tetragonal Mg₄AgIn₃ (#123), (113) surface by ML-r2SCAN → γ_surf 0.6 J m-2
orthorhombic HfTa₂O₇ (#33) by ML-r²SCAN+rVV10 → effective mass of electrons 1.2 m_e
orthorhombic Be₁₀Si₃O₁₆ (#31), Be(Si), in the growth that favours it most by ML-r²SCAN with HSE06 band edges (remark: further charges may be stable) → midgap formation energy 0.1 eV
orthorhombic SrZnOTe (#62) by ML-HSE06 → estimated band gap 2.9 eV
a-Ge₄₈As₁₈Se₃₄ by an ML model of a learned potential → ρ 4.7 g/cc
Ce(001)/rock salt-type CaO(001) stack by ML-r²SCAN+rVV10 with HSE06 band edges → n-type Schottky barrier 1.1 eV
Cu₃Au(111)/Si₃N₄(101̄0) (α-silicon nitride type) stack by ML-r²SCAN+rVV10 with HSE06 band edges → n-type Schottky barrier 4.2 eV
rhombohedral ordered Mg₀.₂Cd₀.₈S (#160) by ML-r²SCAN+rVV10 → estimated band gap 1.8 eV
orthorhombic Mg₂CrTe₅Se₁₀ (#47), (112) surface by ML-r²SCAN+rVV10 → γ_surf 0.3 J m-2
hexagonal Ti₈AlReSi₂ (#187) by ML-r2SCAN → estimated band gap 0.0 eV
monoclinic Dy(IO₃)₃ (#14), Cr(Dy) by ML-r²SCAN with HSE06 band edges (remark: further charges may be stable; 4f levels left out) → (-/0) charge transition level above the VBM 3.1 eV
amorphous Al80As20 oxide by ML-HSE06 (remark: a learned potential made the glass) → estimated electronic gap counting tail states 4.9 eV